Crystal & Theory & Minimum atom–atom distance between film and substrate [angstrom] \\
\hline
film of Zr2Ni (110) on Nb5B6 (010) & ML-r²SCAN+rVV10 & 2.5 \\
film of Cu (100) on BaAgSb (10-10) & ML-r²SCAN+rVV10 & 2.5 \\